{"formula": "interface between Pb(111) and β-silicon nitride-structured Si₃N₄(0001)", "xc": "ML-r²SCAN+rVV10 with HSE06 band edges", "electron barrier [eV]": 3.72}
{"formula": "zinc silicate (Zn₂SiO₄)", "sg": "R-3, No. 148", "case": "Sc incorporated on the Si sublattice", "xc": "an ML model of the study of a defect (r²SCAN, against HSE06's band edges)", "remark": "further charges may be stable", "defect's formation energy in mid-gap, under the growth that favours it [eV]": 2.38}
{"formula": "film of Ir₃Sr on a-HfO₂", "xc": "ML-DFT (r2SCAN)", "remark": "a learned potential made the glass; this method failed a lab check", "effective work function [eV]": 3.60}
{"formula": "Rb₄H₂O", "sg": "Pna2₁, No. 33", "xc": "ML-hybrid DFT (HSE06)", "predicted band gap [eV]": 3.36}
{"formula": "ruthenium (Ru)", "sg": "P6₃/mmc, No. 194", "case": "Zr as a dilute alloying solute", "xc": "ML-DFT (r2SCAN)", "heat of solution from its element [eV]": -0.27}
{"formula": "Mo₂Rh₁₅Pd", "sg": "P-6m2, No. 187", "xc": "ML-DFT (r2SCAN)", "predicted band gap [eV]": 0.00}
{"formula": "carbon (C)", "sg": "R-3m, No. 166", "case": "Rh as a dilute alloying solute", "xc": "ML-r²SCAN+rVV10", "heat of solution from its element [eV]": 5.24}
{"formula": "Na₇BaAl₈O₁₅N", "sg": "P1, No. 1", "xc": "ML-hybrid DFT (HSE06)", "predicted band gap [eV]": 3.95}
{"formula": "Ni₄₅Zr₃₀Mo₂₀Na₅ amorphous alloy", "xc": "ML-DFT (r2SCAN)", "remark": "a learned potential made the glass", "formation energy [eV/atom]": -0.06}
{"formula": "emplectite BiCuS₂", "case": "Pb incorporated on the Bi sublattice", "xc": "ML-r²SCAN+rVV10 with HSE06 band edges", "remark": "further charges may be stable", "transition level above valence band (0/-1) [eV]": 0.02}
{"formula": "anti-ThCr2Si2-type Gd₂BiO₂(101)/trigonal CaMg₂As₂(10-11) stack", "xc": "ML-r²SCAN+rVV10", "remark": "this method failed a lab check", "work of separation [J/m²]": 1.00}
{"formula": "a-Ge₀.₄₆Al₀.₄₃Ca₀.₁₁O₁.₃₂₄N₀.₂₃₄", "xc": "ML-DFT (r2SCAN)", "remark": "a learned potential made the glass", "static dielectric constant": 9.5}
{"formula": "Al3Zn9Ag11", "sg": "Immm", "xc": "ML-DFT (r2SCAN)", "bulk modulus [GPa]": 102}
{"formula": "AgBi₂S₃Br", "sg": "P2₁/m, No. 11", "xc": "ML-DFT (r2SCAN)", "remark": "without LO-TO splitting", "highest zone-center phonon [cm-1]": 283}
{"formula": "Y₂WC₂Se₂", "sg": "Amm2, No. 38", "xc": "ML-DFT (r2SCAN)", "formation energy [eV/atom]": -1.03}
{"formula": "MgCuTl₄Ge₂N₈", "sg": "I2₁2₁2₁, No. 24", "xc": "ML-r²SCANh", "electronic permittivity": 8.6}
{"formula": "CoFe2Se2S", "sg": "Pmmn", "case": "(001) surface", "xc": "ML-DFT (r2SCAN)", "ionization potential [eV]": 5.30}
{"formula": "La2Mg5Pb3", "sg": "P-4m2", "xc": "ML-DFT (r2SCAN)", "shear modulus [GPa]": 24.0}
{"formula": "HoCd₄Al₈", "sg": "I4/mmm, No. 139", "case": "(100) surface plane", "xc": "an ML model of the study of adsorption in HSE06+D4 (starting from r²SCAN+rVV10's structures)", "adsorption energy of H by HSE06+D4 [eV]": -0.32}
{"formula": "cubic Y₂Ti₂O₇(100)/orthorhombic NaAlF₄(010) stack", "xc": "ML-r²SCAN+rVV10", "remark": "this method failed a lab check", "work of separation [J/m²]": 0.64}
{"formula": "Na₇TaO₆", "sg": "R3, No. 146", "case": "neutral vacant O site, O-rich", "xc": "ML-DFT (r2SCAN)", "formation energy [eV]": 5.74}
{"formula": "Mg₃P", "sg": "P6₃/mmc, No. 194", "case": "(11-20) surface plane", "xc": "ML-r²SCAN+rVV10", "surface energy [J/m2]": 0.68}
{"formula": "BaZrTeO₆", "sg": "P-31c, No. 163", "case": "(10-12) surface plane, from the bulk band edges", "xc": "ML-hybrid DFT (HSE06)", "ionization potential [eV]": 7.98}
{"formula": "film of ReAl on a-HfO₂", "xc": "ML-DFT (r2SCAN)", "remark": "a learned potential made the glass", "unrelaxed work of separation [J/m²]": 2.39}